A fitted model's guesses for known or invented materials:

At the ML-r²SCAN level, MoYRa2O6 [Immm] shows a predicted band gap of 0.05 eV. According to ML-HSE, OsNa4N3 [Cc] has a predicted band gap of 1.42 eV. According to ML-r²SCAN+rVV10, amorphous 69ZnO–16HfO2–15TeO2 (mol%) (remark: a learned potential made the glass) has a formation energy of -2.00 eV/atom. At the ML-r²SCAN level, the (010) surface plane of strontium orthogermanate (Sr2GeO4) [Pna21] shows an ionization energy of 4.61 eV.